Estimated by a model fitted to DFT

{"compound": "hexagonal MoS2(0001)/rhombohedral CaPtF6(11-20)", "method": "ML-predicted r²SCAN+rVV10", "interfacial work of separation [J/m^2]": 0.33}
{"compound": "cubic Fe3Al(111)/hexagonal Pm(0001)", "method": "ML-predicted r²SCAN+rVV10", "interfacial work of separation [J/m^2]": 3.07}
{"compound": "cubic Au(100)/cubic Y3Al5O12(110)", "method": "ML-predicted r²SCAN+rVV10", "remark": "this method failed a lab check: work of separation", "interfacial work of separation [J/m^2]": 1.2}
{"compound": "orthorhombic GdScO3(001)/rhombohedral Ba3V2O8(01-12)", "method": "ML-predicted r²SCAN+rVV10", "interfacial work of separation [J/m^2]": 1.51}